## 3C-SiC (001) contacted by Ta₅As₄
ML-r2SCAN results
interfacial energy: 2.1 J m⁻²

## monolayer ZrS3 on TiN(100)
ML-r2SCAN+rVV10 results
rigid work of separation: 1.3 J m⁻²

## amorphous Si55Ge28Ta17 oxide
ML-r2SCAN+rVV10 results
remark: a learned potential made the glass
formation energy: -2.6 eV per atom

## Al (001)–SnO₂ (110) interface
ML-r2SCAN+rVV10 with HSE06 band edges results
electron barrier height: -0.5 eV

## Ru₃ZnSi₂ (space group #38)
ML-r2SCAN results
bare plasma frequency ωpl: 5.3 eV

## TbCuB₅O₁₀ (space group #14)
ML-r2SCAN, quasi-harmonic to first order results
average linear CTE at 300 K (r2SCAN): 5 10⁻⁶/K

## Ca₂Pt₃InSi₄ (space group #115)
ML-r2SCAN results
bulk resistivity at room temperature: 21 uOhm cm

## Zr₂CuAl₂ (space group #127)
ML-r2SCAN results
bare plasma frequency ωpl: 2.6 eV

## Na (110)–BaO (110) interface
ML-r2SCAN+rVV10 with HSE06 band edges results
electron barrier height: 0.2 eV

## In3B2Te3As3 (space group I-43m), (310) surface
ML-r2SCAN+rVV10 results
surface energy σ: 0.6 J m⁻²

## BaY₄Ge₃Si₂O₁₇ (space group #11)
ML-HSE06 results
predicted E_gap: 5.9 eV

## β-Al1.5Ga0.5O3/β-Al0.75Ga1.25O3 on β-Ga2O3(−201)
an ML model of a dielectric-dependent hybrid + SOC results
remark: this method failed a lab check
CBM of β-Al₀.₇₅Ga₁.₂₅O₃ relative to β-Al₁.₅Ga₀.₅O₃: -0.6 eV

## Rb₃WO₃F₃(011̄8) slab (space group #146), from the bulk band edges
ML-r2SCAN results
ionization energy: 5.7 eV

## CeHf₂N₄ (space group #62)
ML-r2SCAN+rVV10 results
valence-band hole effective mass: 1.2 mₑ

## Mg₂PtSn (space group #123)
ML-r2SCAN+rVV10 results
predicted E_gap: 0.0 eV

## ZnO (101̄0) contacted by Rh₂P
ML-r2SCAN with HSE06 band edges results
remark: this method failed a lab check
electron barrier height: 0.1 eV